Estimated by a model fitted to DFT

Task: estimate the ML-r²SCAN+rVV10 result for Im-3m Fe(110) on P4/mmm MnIr(101).
Answer: work per unit area to separate the interface into two free surfaces 4.8 J/m2

Q: What does ML-r²SCAN+rVV10 give for trigonal Ta$_{2}$C(0001) on β-Ta$_{2}$N(10-10)?
A: The work per unit area to separate the interface into two free surfaces is 4.8 J/m2.

Task: estimate the ML-r²SCAN+rVV10 result for fcc Cu(111) on orthorhombic FeSe$_{2}$(001) (remark: this method failed a lab check: work of separation).
Answer: work per unit area to separate the interface into two free surfaces 1.9 J/m2

Q: What does ML-r²SCAN+rVV10 give for cubic ThN(100) on cubic SrTiO$_{3}$(100) (remark: this method failed a lab check: work of separation)?
A: The work per unit area to separate the interface into two free surfaces is 2.2 J/m2.

Task: estimate the ML-r²SCAN+rVV10 result for P4/mbm Ta3B2(110) on Fm-3m Co2MnSi(110).
Answer: work per unit area to separate the interface into two free surfaces 4.7 J/m2

Q: What does ML-r²SCAN+rVV10 give for I41md TaP(001) on Fm-3m ScSe(100)?
A: The work per unit area to separate the interface into two free surfaces is 2.1 J/m2.

Task: estimate the ML-r²SCAN+rVV10 result for cubic LaPd$_{3}$(110) on orthorhombic SrSnO$_{3}$(001) (remark: this method failed a lab check: work of separation).
Answer: work per unit area to separate the interface into two free surfaces 2.5 J/m2

Task: estimate the ML-r²SCAN+rVV10 result for Fd-3m YRh2(110) on F-43m GaN(110) (remark: this method failed a lab check: work of separation).
Answer: work per unit area to separate the interface into two free surfaces 2.8 J/m2